compound  space group  method  formation energy per atom [eV per atom]
V5PtCa2  Pbam  ML-r2SCAN  -0.1
PbTi2O5  Pmmn  ML-r²SCANh  -2.8
Ba5Sb3O12  P-1  ML-r2SCAN  -2.4
MnMoN  P-62m  ML-r2SCAN  -0.4
ZrSc2ZnPIr7Pd  P3m1  ML-r2SCAN  -0.8
barium imide  I4mm  ML-r2SCAN  -0.7
CuHfF6  I4/mmm  ML-r²SCAN+U  -3.2
Ga3Os4Mo2C3  Cmcm  ML-r2SCAN  0.0